This document contains no calculations or measurements, only machine-learned estimates of what each named method would give. Some random noise has been added.

Our estimated r2SCAN meta-GGA estimate of the interface segregation energy (referenced to the dopant inside the semiconductor, negative if the best interface site attracts it) for manganese at an interstitial site placed at the Cd-on-Si(110) interface (remark: an idealized interface) is about -0.7 eV.
With the estimated HSE06 hybrid DFT functional, the binding energy (positive if they attract) (between neutral defects) for interstitial Cl next to interstitial Cl in diamond cubic Si (Fd-3m) works out to 0.34 eV.
With estimated r2SCAN meta-GGA, the segregation energy (final minus initial energy as the dopant leaves the semiconductor interior for the best interface site) for one carbon atom in place of a host Ge atom at the boundary between Ge(001) and a film of ScSi (CrB type) (remark: an idealized interface) is -1.5 eV.
Entry for an interstitial chlorine atom added to the vacancy-dopant cluster NV in Ge (remark: all defects neutral): estimated HSE06 hybrid DFT interstitial-to-cluster binding energy = 3.3 eV.
Entry for a complex of an aluminum-on-germanium substitution and a tantalum interstitial defect in zinc-blende SiGe (an ordered alloy): estimated HSE06 hybrid DFT binding energy (positive if they attract) (between neutral defects) = 1.76 eV.
Q: What is the estimated HSE06 hybrid DFT complex binding energy (neutral defects, > 0 is attractive) for the Si_As–Pd_i complex in CuAu-I ordered InGaAs2 (an ordered alloy)? A: 0.94 eV.
The relaxed separation work (lower of the values for leaving the impurity on the film or on the substrate) that estimated r2SCAN meta-GGA assigns to the TiN(001)/NaCl(001) junction incorporating 0.39 ML of sulfur (remark: not checked against measurements) is 0.1 J/m^2.
Note on an interface between ZrAs and Si(111) containing germanium at a site normally held by Si (remark: an idealized interface): segregation energy (final minus initial energy as the dopant leaves the semiconductor interior for the best interface site) with estimated r2SCAN meta-GGA is -0.2 eV.
[estimated HSE06 hybrid DFT] The binding energy for neutral defects (energy cost of separating the pair) for C on As's site next to interstitial Hf in CuAu-I ordered InGaAs2 (P-4m2, an ordered alloy) is 1.8 eV.
